Machine-learning estimates, not calculations

estimated HSE06 gives the 1NN complex of substitutional Ga on the O site with the Ga_O substitutional defect in hexagonal La2O3 (remark: shallow levels aren't counted) a ε(+4/+2) measured down from the conduction band edge of 2.94 eV.
estimated HSE06 gives a Zr_In substitution beside a Mn atom occupying a Zn site in crystalline InGaZnO4, with Ga and Zn ordered in rows (remark: shallow levels aren't counted) an energy of the +3/+2 transition above the valence band top of 0.17 eV.
surrogate HSE06 predicts that the 1NN complex of one Li atom in place of a host Zr atom with an extra O atom between lattice sites in monoclinic ZrO2 (remark: shallow levels aren't counted) has a position of the -3/-5 level above the VBM of 3.14 eV.
ML-predicted DFT (r2SCAN) gives migration of the vanadium interstitial in BAs in F4̄3m (zinc-blende, q=+2) a migration barrier of 2.82 eV.
estimated HSE06 gives a P atom occupying a Ga site paired with Se substituting for As in ZB GaAs an energy gain upon P_Ga(0) + Se_As(+1) → P_Ga–Se_As(+1) of 0.72 eV.
ML-predicted HSE06 gives the B_Zr substitutional defect adjacent to the C_Zr substitutional defect in Hf0.5Zr0.5O2 in hafnia's polar orthorhombic form, with Hf and Zr in alternate (001) planes a charge-conserving binding energy for B_Zr(+1) + C_Zr(+3) → B_Zr–C_Zr(+4) of 1.27 eV.
estimated HSE06 predicts that the Y interstitial in charge state +3 in TiO2 (anatase) has an activation energy for migration of 1.29 eV.
estimated HSE06 gives a complex of a vacancy on the Si sublattice and the B-on-Si substitution at nearest-neighbour separation in α-quartz SiO2 a charge-conserving binding energy for B_Si(-1) + v_Si(-2) → B_Si–v_Si(-3) of -0.6 eV.
surrogate HSE06 gives interstitial Cu next to interstitial Na in wurtzite GaN (remark: shallow levels aren't counted) a transition level above valence band (+2/0) of 2.61 eV.
surrogate HSE06 gives Cl on O's site next to W on Sc's site in bixbyite Sc2O3 a binding energy with pair and constituents neutral of 1.24 eV.
estimated HSE06 gives the Ga_Ge-Be_i pair in Ge-I (remark: shallow levels aren't counted) a +1/-1 transition level relative to the CBM (downward) of 0.05 eV.
estimated HSE06 predicts that substitutional Pd on the Si site immediately neighbouring interstitial Mn in diamond cubic Si (remark: shallow levels aren't counted) has a transition level above valence band (0/-1) of 0.99 eV.
ML-r2SCAN gives Ru atom at an interstitial site with charge 0 in α-Al2O3 an energy barrier for diffusion (excluding formation) of 2.13 eV.
ML-estimated HSE06 predicts that a hydrogen atom at an interstitial site beside an extra, interstitial carbon atom in wurtzite AlN in P63mc has a binding energy with pair and constituents neutral of 3.06 eV.
surrogate HSE06 gives the nearest-neighbour pair of the In-on-B substitution and an extra C atom between lattice sites in h-BN in P63/mmc (remark: shallow levels aren't counted) a ε(+1/0) − E_V of 1.9 eV.
surrogate r2SCAN gives the interstitial Br atom in the +1 charge state in garnet Y3Al5O12 a migration enthalpy of 1.06 eV.
ML-estimated HSE06 predicts that an O vacancy beside Cu substituting for Hf in monoclinic HfO2 has a binding energy evaluated at the conduction band's bottom of 0.9 eV.
ML-predicted HSE06 predicts that the Zr_Ca-Li_i complex in fluorite CaF2 has a binding energy of the neutral pair of 0.87 eV.
ML-predicted HSE06 gives C in place of one Si atom next to a K atom occupying a Si site in β-Si3N4 a binding energy in the neutral charge state of 2.25 eV.
estimated HSE06 predicts that a Ni atom at an interstitial site beside substitutional Cu on the Ge sublattice in quartz-type GeO2 has a neutral complex dissociation energy of 4.46 eV.
ML-r2SCAN predicts that vacancy-mediated As_O (V_O partner) in charge state -1 in SnO2 in P42/mnm (rutile) has an activation energy for migration of 3.18 eV.
surrogate HSE06 predicts that the Mg_Zn-Te_O pair in wurtzite ZnO has a binding energy of the +2 complex of 0.08 eV.
estimated HSE06 predicts that interstitial potassium beside gallium at a molybdenum site in bulk 2H-MoS2 (remark: shallow levels aren't counted) has a location of ε(0/-1) above the valence band edge of 0.2 eV.
ML-predicted HSE06 gives the In vacancy immediately neighbouring one B atom in place of a host In atom in zinc-blende InP in F-43m (remark: shallow levels aren't counted) a ε(-2/-3) referenced to the valence band edge of 1.06 eV.